ML-r²SCAN gives the (013) surface of NaSr2Al4 in Immm a surface formation energy of 0.64 J/m2.
ML-r²SCAN+rVV10 gives a (100)-oriented surface of barium lead titanium oxide Ba2PbTiO6 in No. 225 a surface formation energy of 1.19 J/m2.
ML-r²SCAN gives a (10-17)-oriented surface of scandium thallium selenide Sc5TlSe4 in No. 166 a surface formation energy of 0.72 J/m2.
ML-r²SCAN predicts that a (112)-oriented surface of strontium platinum aluminum silicide Sr2Pt4AlSi3 in No. 115 has a surface formation energy of 1.02 J/m2.
ML-r²SCAN+rVV10 predicts that intermetallic SrBi(10-17) in No. 166 has a surface formation energy of 0.55 J/m2.
ML-r²SCAN predicts that the (01-12) surface of Nb2VGe2Se9 in R-3m has a surface formation energy of 0.22 J/m2.
ML-r²SCAN predicts that ZrGeSi(012) in No. 43 has a surface formation energy of 1.51 J/m2.
ML-r²SCAN predicts that the (101) surface of Sn7SbO16 in Immm has a surface formation energy of 1.07 J/m2.
ML-r²SCAN+rVV10 gives the (001) surface of ZrF4 in I41/amd a surface formation energy of 0.57 J/m2.
ML-r²SCAN predicts that a (211)-oriented surface of dysprosium aluminum oxide DyAlO3 in No. 140 has a surface formation energy of 1.80 J/m2.
ML-r²SCAN gives the (11-20) surface of Li3SrC16(BO3) in P-6m2 a surface formation energy of 1.94 J/m2.
ML-r²SCAN predicts that intermetallic HfZr6In5(010) in No. 10 has a surface formation energy of 1.44 J/m2.
ML-r²SCAN+rVV10 predicts that the (10-1) surface of CsThS3 in C2/m has a surface formation energy of 0.35 J/m2.
ML-r²SCAN predicts that intermetallic Co3Ga2Sn2(100) in No. 71 has a surface formation energy of 1.10 J/m2.
ML-r²SCAN gives the (10-1) surface of Li14Ca7LaSi8 in Cm a surface formation energy of 0.75 J/m2.
ML-r²SCAN predicts that a (10-12)-oriented surface of aluminum hafnium nitride AlHf4N3 in No. 194 has a surface formation energy of 2.13 J/m2.